Surrogate-model predictions

Mg on B's site next to W on B's site in BN (F-43m) was studied in estimated hybrid DFT (HSE06) (remark: shallow levels aren't counted), where its (-1/0) acceptor level above the valence band equals 4.93 eV.
Within estimated hybrid DFT (HSE06), Fe replacing Si neighboring C replacing N in orthorhombic Si2N2O (No. 36) (remark: shallow levels aren't counted) is found to have a (-3/-2) triple acceptor level above the valence band of 5.34 eV.
Si replacing Ga neighboring Ba replacing Ga in monoclinic Ga2O3 was studied in ML-hybrid DFT (HSE06) (remark: shallow levels aren't counted), where its (+1/+2) double donor level above the valence band equals 0.68 eV.
K replacing Sc neighboring Al replacing Sc in cubic Sc2O3 (No. 206) was studied in surrogate hybrid DFT (HSE06) (remark: shallow levels aren't counted), where its (0/+1) donor level above the valence band equals 0.64 eV.
C on N's site next to Y on Ga's site in wurtzite GaN (P63mc) was studied in ML-estimated hybrid DFT (HSE06) (remark: shallow levels aren't counted), where its (+3/+5) transition level above the valence band equals 0.03 eV.
Interstitial Li neighboring interstitial Fe in Si was studied in ML-hybrid DFT (HSE06) (remark: shallow levels aren't counted), where its (+1/+2) double donor level above the valence band equals 0.31 eV.
Al on Zr's site next to As on Si's site in ZrSiO4 (I41/amd) was studied in estimated hybrid DFT (HSE06) (remark: shallow levels aren't counted), where its (-2/0) transition level above the valence band equals 4.83 eV.
Ga replacing Si neighboring Cd replacing Si in α-quartz SiO2 was studied in surrogate hybrid DFT (HSE06) (remark: shallow levels aren't counted), where its (-2/-1) double acceptor level above the valence band equals 2.93 eV.